Within ML-r2SCAN with hybrid band edges, the Sc0.6Ge0.4O1.7–4H-SiC interface (remark: a learned potential made the glass; this method failed a lab check) is found to have a ΔEc (Sc0.6Ge0.4O1.7 relative to 4H-SiC) of 0.58 eV.
amorphous Zn0.8Ti0.2O1.03N0.11 on monolayer WS2 was studied in ML-r2SCAN with hybrid band edges (remark: a learned potential made the glass; this method failed a lab check), where its ΔEc (Zn0.8Ti0.2O1.03N0.11 relative to WS2) equals 0.74 eV.
Within ML-r2SCAN with hybrid band edges, the Zn0.9Lu0.1O1.05–4H-SiC interface (remark: a learned potential made the glass; this method failed a lab check) is found to have a ΔEc (Zn0.9Lu0.1O1.05 relative to 4H-SiC) of -1.76 eV.
the B0.7Ga0.3O1.09N0.27–GaN interface was studied in ML-r2SCAN with hybrid band edges (remark: a learned potential made the glass; this method failed a lab check), where its ΔEc (B0.7Ga0.3O1.09N0.27 relative to GaN) equals 2.98 eV.
the Al0.9Si0.1N1.03–GaSb interface was studied in ML-r2SCAN with hybrid band edges (remark: a learned potential made the glass; this method failed a lab check), where its ΔEc (Al0.9Si0.1N1.03 relative to GaSb) equals 1.47 eV.
the Sc0.8Nd0.2O1.5–4H-SiC interface was studied in ML-r2SCAN with hybrid band edges (remark: a learned potential made the glass; this method failed a lab check; 4f levels left out), where its ΔEc (Sc0.8Nd0.2O1.5 relative to 4H-SiC) equals 0.42 eV.
Within ML-r2SCAN with hybrid band edges, amorphous Si0.8Ho0.2O1.9 on GaN (remark: a learned potential made the glass; this method failed a lab check; 4f levels left out) is found to have a ΔEc (Si0.8Ho0.2O1.9 relative to GaN) of 3.54 eV.
the B0.7La0.3O1.5–GaN interface was studied in ML-r2SCAN with hybrid band edges (remark: a learned potential made the glass; this method failed a lab check), where its ΔEc (B0.7La0.3O1.5 relative to GaN) equals 3.33 eV.
the Pr2O3–SiGe interface was studied in ML-r2SCAN with hybrid band edges (remark: a learned potential made the glass; this method failed a lab check; 4f levels left out), where its ΔEc (Pr2O3 relative to SiGe) equals 1.95 eV.
the Ho2O3–GaN interface was studied in ML-r2SCAN with hybrid band edges (remark: a learned potential made the glass; this method failed a lab check; 4f levels left out), where its ΔEc (Ho2O3 relative to GaN) equals 1.23 eV.
the Hf0.8Si0.2O1.71N0.19–Ge interface was studied in ML-r2SCAN with hybrid band edges (remark: a learned potential made the glass; this method failed a lab check), where its ΔEc (Hf0.8Si0.2O1.71N0.19 relative to Ge) equals 2.67 eV.
amorphous Ga1O0.91N0.39 on 4H-SiC was studied in ML-r2SCAN with hybrid band edges (remark: a learned potential made the glass; this method failed a lab check), where its ΔEc (Ga1O0.91N0.39 relative to 4H-SiC) equals -1.25 eV.
Within ML-r2SCAN with hybrid band edges, the Nb0.9Dy0.1O2.4–Ge interface (remark: a learned potential made the glass; this method failed a lab check; 4f levels left out) is found to have a ΔEc (Nb0.9Dy0.1O2.4 relative to Ge) of 1.15 eV.
Within ML-r2SCAN with hybrid band edges, the Sm0.9Al0.1O1.09N0.27–monolayer MoSe2 interface (remark: a learned potential made the glass; this method failed a lab check; 4f levels left out) is found to have a ΔEc (Sm0.9Al0.1O1.09N0.27 relative to MoSe2) of 2.45 eV.
Within ML-r2SCAN with hybrid band edges, the GeSiO4–GaN interface (remark: a learned potential made the glass; this method failed a lab check) is found to have a ΔEc (GeSiO4 relative to GaN) of 2.13 eV.
the Sn0.6Ta0.4O2.2–4H-SiC interface was studied in ML-r2SCAN with hybrid band edges (remark: a learned potential made the glass; this method failed a lab check), where its ΔEc (Sn0.6Ta0.4O2.2 relative to 4H-SiC) equals -0.76 eV.
the Zr0.8Si0.2O1.22N0.52–monolayer MoS2 interface was studied in ML-r2SCAN with hybrid band edges (remark: a learned potential made the glass; this method failed a lab check), where its ΔEc (Zr0.8Si0.2O1.22N0.52 relative to MoS2) equals 1.54 eV.
the Sr0.6Lu0.4O1.03N0.11–Ge interface was studied in ML-r2SCAN with hybrid band edges (remark: a learned potential made the glass; this method failed a lab check), where its ΔEc (Sr0.6Lu0.4O1.03N0.11 relative to Ge) equals 1.84 eV.
the Si0.8Hf0.2O1.71N0.19–GaN interface was studied in ML-r2SCAN with hybrid band edges (remark: a learned potential made the glass; this method failed a lab check), where its ΔEc (Si0.8Hf0.2O1.71N0.19 relative to GaN) equals 3.43 eV.
the Si0.7Al0.3O0.74N0.74–Ga2AsP interface was studied in ML-r2SCAN with hybrid band edges (remark: a learned potential made the glass; this method failed a lab check), where its ΔEc (Si0.7Al0.3O0.74N0.74 relative to Ga2AsP) equals 2.42 eV.
amorphous Hf0.8In0.2O1.9 on GaN was studied in ML-r2SCAN with hybrid band edges (remark: a learned potential made the glass; this method failed a lab check), where its ΔEc (Hf0.8In0.2O1.9 relative to GaN) equals 0.83 eV.
the Ta0.6Ba0.4O1.9–GaN interface was studied in ML-r2SCAN with hybrid band edges (remark: a learned potential made the glass; this method failed a lab check), where its ΔEc (Ta0.6Ba0.4O1.9 relative to GaN) equals 1.88 eV.
Within ML-r2SCAN with hybrid band edges, amorphous P0.6Al0.4O2.1 on Si3Ge (remark: a learned potential made the glass; this method failed a lab check) is found to have a ΔEc (P0.6Al0.4O2.1 relative to Si3Ge) of 3.57 eV.
the La2Sr2O5–GaN interface was studied in ML-r2SCAN with hybrid band edges (remark: a learned potential made the glass; this method failed a lab check), where its ΔEc (La2Sr2O5 relative to GaN) equals 1.35 eV.
Within ML-r2SCAN with hybrid band edges, the Al2O3–InGaP2 interface (remark: a learned potential made the glass; this method failed a lab check) is found to have a ΔEc (Al2O3 relative to InGaP2) of 2.26 eV.
the Al0.8Sm0.2O1.5–GaN interface was studied in ML-r2SCAN with hybrid band edges (remark: a learned potential made the glass; this method failed a lab check; 4f levels left out), where its ΔEc (Al0.8Sm0.2O1.5 relative to GaN) equals 2.29 eV.
the Al0.7Y0.3O1.09N0.27–InAs interface was studied in ML-r2SCAN with hybrid band edges (remark: a learned potential made the glass; this method failed a lab check), where its ΔEc (Al0.7Y0.3O1.09N0.27 relative to InAs) equals 3.15 eV.
Within ML-r2SCAN with hybrid band edges, the Ti0.9Ba0.1O1.63N0.18–GaN interface (remark: a learned potential made the glass; this method failed a lab check) is found to have a ΔEc (Ti0.9Ba0.1O1.63N0.18 relative to GaN) of 0.66 eV.
the In0.8Mg0.2O1.4–monolayer MoS2 interface was studied in ML-r2SCAN with hybrid band edges (remark: a learned potential made the glass; this method failed a lab check), where its ΔEc (In0.8Mg0.2O1.4 relative to MoS2) equals -0.31 eV.
Within ML-r2SCAN with hybrid band edges, the Hf0.6Ta0.4O2.2–GaN interface (remark: a learned potential made the glass; this method failed a lab check) is found to have a ΔEc (Hf0.6Ta0.4O2.2 relative to GaN) of 1.59 eV.
Within ML-r2SCAN with hybrid band edges, amorphous Al0.7Ho0.3O1.5 on GaN (remark: a learned potential made the glass; this method failed a lab check; 4f levels left out) is found to have a ΔEc (Al0.7Ho0.3O1.5 relative to GaN) of 2.16 eV.
the Be0.9Ti0.1O1.1–InGaSb2 interface was studied in ML-r2SCAN with hybrid band edges (remark: a learned potential made the glass; this method failed a lab check), where its ΔEc (Be0.9Ti0.1O1.1 relative to InGaSb2) equals 3.02 eV.